1. monoclinic CoC2O4 in No. 15: ML-r2SCAN+rVV10 hole effective mass 7 m_0
2. monoclinic ordered Ba2AuAs0.5P0.5 in No. 10: ML-r2SCAN+rVV10 hole effective mass 2.4 m_0
3. K4Na2Sn3Br18 in R3: ML-r2SCAN+rVV10 hole effective mass 6 m_0
4. monoclinic GdY3Fe4O12 in No. 6: ML-r2SCAN+U hole effective mass 2.0 m_0
5. cubic NaRaLiAmO6 in No. 216: ML-r2SCAN+U hole effective mass 5 m_0
6. orthorhombic Bi2SnS5 in No. 63: ML-r2SCAN+rVV10 hole effective mass 0.7 m_0
7. monoclinic SrScBr5 in No. 15: ML-r²SCAN hole effective mass 2.0 m_0
8. C2H6BrN3OSe in P21/c: ML-r2SCAN+rVV10 hole effective mass 5 m_0
9. monoclinic C7H12O4 in No. 5: ML-r2SCAN+rVV10 hole effective mass 8 m_0
10. monoclinic Cs2SnS4 in No. 12: ML-r2SCAN+rVV10 hole effective mass 2.3 m_0
11. trigonal Ca3Se2S in No. 164: ML-r2SCAN+rVV10 hole effective mass 0.8 m_0
12. orthorhombic Mg2ZnSbAs3P16 in No. 71: ML-r2SCAN+rVV10 hole effective mass 0.9 m_0
13. pharmacolite (CaHAsO4·2H2O): ML-r2SCAN+rVV10 hole effective mass 15 m_0
14. monoclinic Rb6Ge2O7 in No. 14: ML-r²SCAN hole effective mass 19 m_0
15. triclinic CoAlMoO6 in No. 1: ML-r2SCAN+U hole effective mass 5 m_0
16. monoclinic InBS2 in No. 9: ML-HSE06 with spin-orbit coupling where it matters, averaged at 300 K, over all directions average effective mass of holes with the HSE06 hybrid functional 0.7 m_0